{"compound": "Au1 Cs1 Hg2", "space_group": "R3", "method": "ML-r2SCAN", "Young's modulus [GPa]": 16.2}
{"compound": "Au1 I3 K1(001) surface", "space_group": "I4/mmm", "method": "ML-r2SCAN+rVV10", "predicted surface band gap [eV]": 0.48}
{"compound": "Pt6 Sc3 Zn2", "space_group": "Im-3m", "method": "ML-r2SCAN", "ε″ (interband, 3 eV)": 14.8}
{"compound": "B4 Ge1 N1 Ti4", "space_group": "P-6m2", "method": "ML-r2SCAN", "imaginary dielectric function ε_2(633 nm)": 21.6}
{"compound": "BeIn2Te2Se2", "space_group": "C2", "method": "ML-r2SCAN+rVV10 shifted to the HSE06 gap", "refractive index n (λ → ∞)": 2.80}
{"compound": "Ba1 Cu12 Ga2 In2 Sn1", "space_group": "P-3m1", "method": "ML-r2SCAN", "longitudinal sound velocity [km s⁻¹]": 4.26}
{"compound": "Mo1 Ru1 Y10", "space_group": "Cm", "method": "ML-r2SCAN", "R(450 nm) [%]": 52.7}
{"compound": "NiAgSbTe glass (atomic ratio Ni:Ag:Sb:Te = 13:11:17:59)", "method": "ML-r2SCAN+rVV10", "remark": "a learned potential made the glass", "avg. bond length [angstrom]": 2.812}